Crystal	Space group	System	Theory	Remark	Result
Ag1 C2 Ga1 Nb4	P6̄m2	Ag/Nb site exchange, charge: 0	ML-r2SCAN	-	E_f (close antisite pair) 2.68 eV
In(101) on top of Al-terminated Ti₂AlC(0001)	-	-	ML-r²SCAN+rVV10	this method failed a lab check	interfacial cleavage energy 1.49 J/m²
Al₃Sc(111) on top of LiTaO₃(112̄0)	-	-	ML-r²SCAN+rVV10 with HSE06 band edges	-	barrier height ΦBn 0.90 eV
Al2 Ir1 Pd1 Ti2	P6̄m2	-	ML-r2SCAN	-	modulus of elasticity in shear 50 GPa
(011) Al1 O5 Si1 Y1 surface	P1̄	-	ML-r2SCAN	-	surface energy σ 1.35 J/m²
interface between a-Si₀.₇Ga₀.₃O₁.₅₉N₀.₁₈ and ML MoSe₂	-	-	ML-r²SCAN with hybrid band edges	a learned potential made the glass; this method failed a lab check	electron injection barrier 1.40 eV
HSbO2	Pbcn	(100) surface	ML-r²SCAN+rVV10	-	VBM depth below vacuum 5.90 eV
TaNi₂Ga deposited on AlGaN₂(101̄0)	-	-	ML-r²SCAN with HSE06 band edges	this method failed a lab check	barrier height ΦBn 1.73 eV
Ga4 O7 Sn1	Pmn2₁	Sb substitutional on Sn (SbSn)	ML-HSE06	further charges may be stable	acceptor ionization energy (0/-) 3.26 eV
Cu3 Nb1	Pmmn	-	ML-r2SCAN	-	electron-phonon resistivity at 300 K 28.7 μΩ cm
amorphous S-Te-Si-Ge (14 at.% Te, 9 at.% Si and 6 at.% Ge, balance S)	-	-	ML-r²SCAN+rVV10	a learned potential made the glass	formation energy per atom -0.15 eV per atom
Cl6 Pu1 Tl1	R3̄	-	ML-r²SCAN+U+rVV10	-	effective mass (holes) 3.03 m_0
Mn1 Pt4	I4/m	-	ML-PBEsol	-	electron-phonon resistivity at 300 K 42.2 μΩ cm
Fe (elemental iron)	Fm3̄m	isolated Mn solute atom	ML-r2SCAN	-	solution energy referenced to the solute's elemental chemical potential 0.29 eV
SrMgB2O5	C2/c	(001) surface, from the bulk band edges	ML-r2SCAN	-	VBM depth below vacuum 5.98 eV
amorphous silicon zirconium tellurium oxide (Si₀.₆₈Zr₀.₂₄Te₀.₀₈O₂)	-	-	ML-r²SCAN+rVV10	a learned potential made the glass	Young's modulus E 66 GPa